## Ca₆Nb₂MoO₁₄ (calcium niobium molybdenum oxide) (space group P1)
ML-DFT-HSE06 results
remark: without LO-TO splitting
highest zone-center phonon frequency: 878 cm⁻¹

## YPuBiTeO₈ (space group C2/m)
ML-r²SCANh results
remark: without LO-TO splitting
highest zone-center phonon frequency: 715 cm⁻¹

## intermetallic Sc₄Ni₆PdRh (space group R-3m)
ML-DFT-r2SCAN results
remark: without LO-TO splitting
highest zone-center phonon frequency: 329 cm⁻¹

## LiCaTiNbO6 (space group C2)
ML-r²SCANh results
remark: without LO-TO splitting
highest zone-center phonon frequency: 863 cm⁻¹